# Values estimated by a neural network for real and hypothetical materials

ML-HSE06 run on MgTaON glass (49.4 at.% Mg, 2.1 at.% Ta, 36.4 at.% O and 12.1 at.% N) (remark: a learned potential made the glass) finished: estimated electronic band gap taking tail states into account = 3.09 eV
ML-r2SCAN run on amorphous Se61Mg39 oxynitride with 23% N (remark: a learned potential made the glass) finished: estimated electronic band gap taking tail states into account = 2.62 eV
ML-r2SCAN run on a-Al2O3 with a crystalline WZr overlayer, with 4.5 O/nm² at the interface (remark: a learned potential made the glass; this method failed a lab check) finished: effective work function of the metal on the dielectric = 3.81 eV
ML-r2SCAN run on Sc2Ti2Ir3 in R-3m finished: G-modulus = 76 GPa
ML-HSE06, on the structure from r²SCAN run on K2OsCdH6 in C2/m finished: HSE06 electronic dielectric constant = 3.54
an ML model of a learned potential run on Se-S-Ga-Ge-Si glass (26 at.% S, 18 at.% Ga, 13 at.% Ge and 8 at.% Si, balance Se) finished: dens. = 3.69 g/cc
ML-r²SCAN+rVV10 run on TaNb2Te5 in Pnma finished: formation energy per atom = -0.48 eV per atom
ML-r²SCAN+rVV10 with HSE06 band edges run on monolayer BiOCl on ZrSiSe (remark: this method failed a lab check) finished: n-SBH = 0.22 eV